* film of Ru(0001) on Al-terminated Ti2AlN(0001): ML-r²SCAN+rVV10 (remark: this method failed a lab check) adhesion work (no more than twice the surface energy of the metal) 4.66 J m⁻²
* film of In(101) on YSi(010): ML-r²SCAN+rVV10 (remark: this method failed a lab check) adhesion work (no more than twice the surface energy of the metal) 1.03 J m⁻²
* film of Pt(111) on Mo2N(101): ML-r²SCAN+rVV10 (remark: this method failed a lab check) adhesion work (no more than twice the surface energy of the metal) 3.83 J m⁻²
* film of Au(001) on Na2O(110): ML-r²SCAN+rVV10 (remark: this method failed a lab check) adhesion work (no more than twice the surface energy of the metal) 1.11 J m⁻²
* film of Fe(110) on MoC(10−10): ML-r²SCAN+rVV10 (remark: this method failed a lab check) adhesion work (no more than twice the surface energy of the metal) 5.3 J m⁻²
* NiAl(110) on NbN(110) (rock salt structure): ML-r²SCAN+rVV10 (remark: this method failed a lab check) adhesion work (no more than twice the surface energy of the metal) 2.96 J m⁻²
* Fe(110) on V-ended V3Si(001) (A15 structure): ML-r²SCAN+rVV10 (remark: this method failed a lab check) adhesion work (no more than twice the surface energy of the metal) 4.30 J m⁻²
* Ru(0001) on NiGe(210) (MnP structure): ML-r²SCAN+rVV10 (remark: this method failed a lab check) adhesion work (no more than twice the surface energy of the metal) 3.34 J m⁻²
* film of Cu(111) on MgAl2O4(001): ML-r²SCAN+rVV10 (remark: this method failed a lab check) adhesion work (no more than twice the surface energy of the metal) 0.73 J m⁻²
* film of Ru(0001) on BaF2(110): ML-r²SCAN+rVV10 (remark: this method failed a lab check) adhesion work (no more than twice the surface energy of the metal) 0.51 J m⁻²
* film of Cu(001) on HfSi2(101): ML-r²SCAN+rVV10 (remark: this method failed a lab check) adhesion work (no more than twice the surface energy of the metal) 3.01 J m⁻²
* film of Fe(110) on Li-terminated LiAlO2(101): ML-r²SCAN+rVV10 (remark: this method failed a lab check) adhesion work (no more than twice the surface energy of the metal) 0.96 J m⁻²
* film of Mo(110) on BaO-terminated BaSnO3(001): ML-r²SCAN+rVV10 (remark: this method failed a lab check) adhesion work (no more than twice the surface energy of the metal) 0.97 J m⁻²
* film of Ga(010) on MgCO3(10−14): ML-r²SCAN+rVV10 (remark: this method failed a lab check) adhesion work (no more than twice the surface energy of the metal) 0.336 J m⁻²
* film of Ti(0001) on Y2Si2O7(110): ML-r²SCAN+rVV10 (remark: this method failed a lab check) adhesion work (no more than twice the surface energy of the metal) 1.91 J m⁻²
* film of TiAl(101) on LiYF4(101): ML-r²SCAN+rVV10 (remark: this method failed a lab check) adhesion work (no more than twice the surface energy of the metal) 0.67 J m⁻²